These calculated values have been blurred a little, so none is exact

baddeleyite-type HfO2, substitutional C on the O site directly beside the W_Hf substitutional defect / approximate HSE06 (remark: C_O–W_Hf(+5) has rearranged away from the named sites; the host may rearrange around C_O–W_Hf(+4); C_O–W_Hf can rearrange into a lower defect) / position of the +5/+4 level above the VBM 1.98 eV
diamond cubic Si in Fd-3m, substitutional Zn on the Si site and the Zn_Si substitutional defect on neighbouring sites / approximate HSE06 / pair binding energy (Zn_Si(-1) + Zn_Si(-1) → Zn_Si–Zn_Si(-2)) 1.48 eV
wurtzite GaN, complex of Li on the Ga site and Mg substituting for Ga / approximate HSE06 (remark: the host may rearrange around Li_Ga–Mg_Ga(0)) / stabilization energy of the pair in Li_Ga(0) + Mg_Ga(0) → Li_Ga–Mg_Ga(0) 0.97 eV